Rough figures, taken from calculations and perturbed at random.

The W$_{sep}$ that approximate r²SCAN+rVV10 assigns to delafossite PtCoO$_2$ (0001)/orthorhombic SrCaSn (001) (remark: this method failed a lab check: work of separation) is 3.4 J/m2.
The W$_{sep}$ obtained with approximate r²SCAN+rVV10 for tetragonal ZrO$_2$ (001)/scheelite-type HfGeO$_4$ (001) is 3.08 J/m2.
For the W$_{sep}$ for the Ag (111)/B-terminated aluminium diboride-structured VB$_2$ (0001) interface, the approximate r²SCAN+rVV10 value is 2.47 J/m2.
Approximate r²SCAN+rVV10 W$_{sep}$ for Pnma SrRuO3(010) on Cmcm YGe3(010): about 5.38 J/m2.
The W$_{sep}$ for δ-Ni$_2$Si (001)/rutile RuO$_2$ (100), according to approximate r²SCAN+rVV10, is 3.6 J/m2.
The W$_{sep}$ that approximate r²SCAN+rVV10 assigns to L12 NbIr$_3$ (110)/hexagonal AuSn (0001) is about 3.5 J/m2.
Approximate r²SCAN+rVV10 W$_{sep}$ for P-4m2 HgCdTe2(100) [zincblende (110)] on Pnma Mg2SiO4(010): about 0.48 J/m2.
For the W$_{sep}$ of cubic YZn (100)/TiSi$_2$ (010) (Cmcm), approximate r²SCAN+rVV10 yields about 4.2 J/m2.
Going by approximate r²SCAN+rVV10, the W$_{sep}$ for tetragonal WSi$_2$ (110)/orthorhombic HfSi (001) should be 3.15 J/m2.
Density functional theory with approximate r²SCAN+rVV10 puts the W$_{sep}$ for the Ca (001)/matlockite-structured LaOBr (001) interface (remark: this method failed a lab check: a work of adhesion's change between two substrates) at 0.04 J/m2.
